These calculated values have been blurred a little, so none is exact

According to approximate HSE06, the 1NN complex of Zn at a site normally held by Ga with N at a site normally held by O in monoclinic Ga2O3 has a binding energy (positive if they attract) (Fermi level at the conduction band's bottom) of -0.76 eV.

According to approximate HSE06, a Cl_O substitution paired with substitutional N on the O sublattice in wurtzite ZnO (P63mc) has a binding energy (positive if they attract) (Cl_O(+1) + N_O(-1) → Cl_O–N_O(0)) of 0.64 eV.

According to approximate HSE06, Si replacing a Hf atom next to Zr substituting for Hf in monoclinic HfO2 (remark: some electrons of Si_Hf–Zr_Hf(-2) may be the host's own; some electrons of Si_Hf(-2) may be the host's own) has a binding energy (attraction positive) for Si_Hf(-2) + Zr_Hf(0) → Si_Hf–Zr_Hf(-2) of -0.18 eV.

At the approximate HSE06 level, substitutional N on the O sublattice next to a vacancy on the O site in rhombohedral LaAlO3 (R-3c) shows a reaction energy gain for N_O(-1) + v_O(+1) → N_O–v_O(0) of 0.65 eV.